Surrogate-model predictions

* hafnium oxide (HfO2) [Pca21], complex of fluorine at an interstitial site and beryllium substituting for hafnium: estimated HSE06 E_b for (Be_Hf-F_i)[-1] from Be_Hf[-1] + F_i[0] (energy released on pairing) 1.74 eV
* yttrium oxide (Y2O3) [Ia-3], sulfur interstitial migration, bixbyite, neutral charge state: ML-predicted HSE06 migration barrier 1.35 eV
* hexagonal lanthanum oxide [P-3m1], complex of germanium substituting for lanthanum and beryllium substituting for lanthanum: surrogate HSE06 E_b for (Be_La-Ge_La)[+3] from Be_La[+2] + Ge_La[+1] (energy released on pairing) 0.59 eV
* aluminum arsenide (AlAs), complex of iron at an interstitial site and titanium substituting for aluminum: ML-estimated HSE06 E_b for (Ti_Al-Fe_i)[0] from Ti_Al[0] + Fe_i[0] (energy released on pairing) 0.35 eV
* Si [Fd-3m], W migration by the interstitial mechanism, diamond-cubic, charge +2: ML-estimated HSE06 migration barrier 1.54 eV
* magnesium oxide (MgO), complex of carbon at an interstitial site and yttrium substituting for magnesium: ML-predicted HSE06 E_b for (Y_Mg-C_i)[+3] from Y_Mg[+1] + C_i[+2] (energy released on pairing) -0.79 eV
* lithium tantalate (LiTaO3) [R3c], bromine interstitial migration, rhombohedral, 1- charge state: ML-estimated HSE06 migration barrier 1.11 eV
* hexagonal germanium dioxide, complex of a missing oxygen atom and titanium substituting for germanium: ML-HSE06 E_b for neutral pair from neutral constituents (energy released on pairing) -0.41 eV
* c-indium oxide, complex of zinc substituting for indium and iron substituting for indium: surrogate HSE06 E_b for E_F at midgap (energy released on pairing) 0.05 eV
* diamond (carbon), complex of a substitutional chlorine atom and a substitutional aluminum atom: ML-predicted HSE06 (remark: shallow levels aren't counted) transition level ε(0/-1) measured from the VBM 4.49 eV
* sinoite (disilicon dinitride oxide), complex of sulfur substituting for oxygen and chlorine substituting for nitrogen: estimated HSE06 (remark: shallow levels aren't counted) transition level ε(0/-2) measured from the VBM 5.66 eV
* zinc oxide (ZnO), complex of carbon substituting for zinc and aluminum substituting for zinc: ML-predicted HSE06 E_b for neutral pair from neutral constituents (energy released on pairing) 0.27 eV
* wurtzite AlN [P63mc], Cl on N's site next to S on N's site: ML-predicted HSE06 E_b for neutral pair from neutral constituents (energy released on pairing) 0.24 eV
* m-zirconia, complex of a missing zirconium atom and calcium substituting for zirconium: ML-predicted HSE06 (remark: shallow levels aren't counted) transition level ε(0/-2) measured from the VBM 1.53 eV
* HfSiO4 [I41/amd], C on Hf's site next to K on Hf's site: estimated HSE06 (remark: shallow levels aren't counted) transition level ε(-1/-2) measured from the VBM 2.15 eV
* diamond-cubic Ge [Fd-3m], B on Ge's site next to interstitial Cr: estimated HSE06 E_b for E_F at the CBM (energy released on pairing) 0.4 eV
* cuprite cuprous oxide, complex of chlorine at an interstitial site and chlorine substituting for oxygen: ML-estimated HSE06 (remark: shallow levels aren't counted) transition level ε(+1/0) measured from the VBM 0.23 eV
* tetragonal strontium titanate, complex of a missing strontium atom and hafnium substituting for strontium: ML-estimated HSE06 (remark: shallow levels aren't counted) transition level ε(0/-1) measured down from the CBM 0.05 eV
* alpha-quartz SiO2 [P3221], Al on Si's site next to Br on O's site: ML-estimated HSE06 E_b for (Al_Si-Br_O)[+1] from Al_Si[0] + Br_O[+1] (energy released on pairing) 1.14 eV
* rutile SnO2 [P42/mnm], As on O's site next to C on O's site: ML-HSE06 E_b for E_F at the CBM (energy released on pairing) 1.61 eV
* gallium oxide (Ga2O3) [C2/m], arsenic–vacancy pair moving on the oxygen sublattice, β-phase, 1+ charge state: ML-predicted HSE06 migration barrier 2.77 eV
* gallium antimonide (GaSb), complex of a missing antimony atom and phosphorus substituting for antimony: estimated HSE06 E_b for neutral pair from neutral constituents (energy released on pairing) 0.23 eV
* gallium phosphide (GaP), complex of manganese at an interstitial site and boron substituting for gallium: ML-estimated HSE06 (remark: shallow levels aren't counted) transition level ε(+2/+1) measured from the VBM 0.46 eV
* 4H-silicon carbide, complex of zinc substituting for silicon and gallium substituting for silicon: ML-predicted HSE06 (remark: shallow levels aren't counted) transition level ε(-1/-2) measured from the VBM 0.88 eV
* β-silicon nitride, complex of tantalum substituting for silicon and oxygen substituting for nitrogen: estimated HSE06 E_b for (O_N-Ta_Si)[0] from O_N[-1] + Ta_Si[+1] (energy released on pairing) 2.11 eV
* gallium nitride (GaN), complex of phosphorus substituting for nitrogen and manganese substituting for gallium: ML-predicted HSE06 E_b for E_F at midgap (energy released on pairing) 0.64 eV
* theta-alumina, complex of fluorine substituting for oxygen and boron substituting for aluminum: ML-predicted HSE06 E_b for (B_Al-F_O)[-1] from B_Al[0] + F_O[-1] (energy released on pairing) 0.94 eV
* h-BN [P63/mmc], Br on N's site next to Mg on B's site: ML-HSE06 E_b for (Br_N-Mg_B)[+2] from Br_N[+2] + Mg_B[0] (energy released on pairing) 1.99 eV
* anatase titanium dioxide [I41/amd], complex of beryllium at an interstitial site and sodium substituting for titanium: ML-estimated HSE06 E_b for (Na_Ti-Be_i)[-1] from Na_Ti[-3] + Be_i[+2] (energy released on pairing) 0.84 eV
* 2H-WSe2 [P63/mmc], Ga on W's site next to Sb on W's site: surrogate HSE06 (remark: shallow levels aren't counted) transition level ε(-1/-2) measured from the VBM 0.66 eV
* gallium arsenide (GaAs), complex of chlorine substituting for arsenic and carbon substituting for gallium: ML-estimated HSE06 E_b for (C_Ga-Cl_As)[+3] from C_Ga[+1] + Cl_As[+2] (energy released on pairing) -0.11 eV
* indium phosphide (InP), complex of lithium substituting for indium and gallium substituting for phosphorus: ML-estimated HSE06 (remark: shallow levels aren't counted) transition level ε(0/-1) measured from the VBM 0.85 eV